junction between Cd0.875Mg0.125Te and In0.5Ga0.5Sb on Al0.875Ga0.125Sb(001) by ML-HSE06 with spin–orbit coupling (remark: this method failed a lab check) => ΔEv (first layer relative to the second layer) -0.7 eV
a-Bi2O3-ZrO2-B2O3 (molar ratio 41.9:38.7:19.4) by ML-r²SCAN+rVV10 (remark: a learned potential made the glass) => formation energy E_f -2.2 eV/atom
junction between Al0.375Ga0.625Sb and ZnTe on AlSb(001) by ML-HSE06 with spin–orbit coupling (remark: this method failed a lab check) => ΔEc (second layer relative to the first layer) 0.3 eV
chromium selenide (CrSe2) (space group P63/mmc, hexagonal), (0001) surface plane by ML-rev-vdW-DF2 => work function Φ 5.7 eV
Na2WOsO6 (space group P21/c) by ML-HSE => estimated Eg 0.4 eV
SrBiO2Cl (space group Cmcm, orthorhombic), (0 1 0) surface plane by an ML model of the study of adsorption in HSE06+D4 (starting from r²SCAN+rVV10's structures) => CO adsorption energy (HSE06+D4) -0.3 eV
K2AuBrCl6 (space group I4/mmm, tetragonal) by ML-r²SCAN+rVV10 => valence-band hole effective mass 1.1 mₑ
Cu2NiSn4Pd2Pt4 (space group R-3m, rhombohedral) by ML-r²SCAN => unscreened plasma frequency ωp from the r²SCAN functional 5.5 eV
radium lanthanum fluoride (Ra2LaF7) (space group P3m1, trigonal) by ML-r²SCAN => valence-band hole effective mass 10 mₑ
KAgZrTeS2 (space group P-1) by ML-HSE => estimated Eg 0.9 eV
mercury iodide (HgI) (space group I4/mmm, tetragonal) by ML-r²SCAN+rVV10 => electron band mass 0.3 mₑ
α-Ga2O3(0001) contacted by FeB4 by ML-r²SCAN with HSE06 band edges (remark: this method failed a lab check) => φBn 0.4 eV
LiClO4·3H2O (space group P63mc, hexagonal), (10-13) surface plane, from the bulk band edges by ML-r²SCAN+rVV10 => ionisation energy 7.8 eV
sodium silver sulfide (NaAg3S2) (space group Fd-3m, cubic) by ML-r²SCAN => formation energy -0.4 eV/atom
Y3InS6 (space group R3) by ML-r²SCAN => ε(0) 16
scandium niobium oxide (ScNbO4) (space group P21212, orthorhombic), (1 0 1) surface plane by ML-r²SCAN+U => ionisation energy 7.4 eV